Predictions of a model fitted to DFT for materials that may not exist

With ML-r2SCAN, we obtain for a (011)-oriented surface of Al2Ir (Fddd, orthorhombic) a surface energy of 1.62 J/m². With ML-r2SCAN, we obtain for the (0001) surface of VTaC2 (R-3m) a surface energy of 3.25 J/m². With ML-r2SCAN+rVV10, we obtain for a (103)-oriented surface of Bi2La3Se (Immm, orthorhombic) a surface energy of 0.63 J/m². Calculations on a (0001)-oriented surface of SnInRh3Se2 (R-3m, rhombohedral) with ML-r2SCAN yield a surface energy of 0.77 J/m². Calculations on a (011)-oriented surface of Al2Ge2Bi2Se11 (Pbam, orthorhombic) with ML-r2SCAN+rVV10 yield a surface energy of 0.29 J/m². Calculations on a (0001)-oriented surface of Bi4Co2La13N (P-3m1, trigonal) with ML-r2SCAN yield a surface energy of 0.67 J/m². With ML-r2SCAN, we obtain for a (013)-oriented surface of PbCa2BaO5 (Immm, orthorhombic) a surface energy of 0.93 J/m². Calculations on the (120) surface of YMo6W3O17 (Pmc21) with ML-r2SCAN yield a surface energy of 1.58 J/m². Calculations on a (010)-oriented surface of AlHg2CuSb4 (Cm, monoclinic) with ML-r2SCAN yield a surface energy of 0.34 J/m². With ML-r2SCAN, we obtain for a (001)-oriented surface of Cs4Hg3ZnB2Al2Te12 (C2, monoclinic) a surface energy of 0.16 J/m². With ML-r2SCAN, we obtain for a (021)-oriented surface of Mo3HfO6 (P-1, triclinic) a surface energy of 1.42 J/m². Calculations on the (11-1) surface of K2YAcSe4 (P2/m) with ML-r2SCAN+rVV10 yield a surface energy of 0.48 J/m². Calculations on a (011)-oriented surface of Ta2Sn4Zr2O13 (C2221, orthorhombic) with ML-r2SCAN yield a surface energy of 0.81 J/m². Calculations on a (10-10)-oriented surface of Al2Ru3Sb (P-3m1, trigonal) with ML-r2SCAN yield a surface energy of 2.19 J/m². With ML-r2SCAN+rVV10, we obtain for a (0001)-oriented surface of Al2ZrInFrS (P-3m1, trigonal) a surface energy of 0.26 J/m². Calculations on a (100)-oriented surface of SnBaTl2Te4 (I-42d, tetragonal) with ML-r2SCAN yield a surface energy of 0.19 J/m².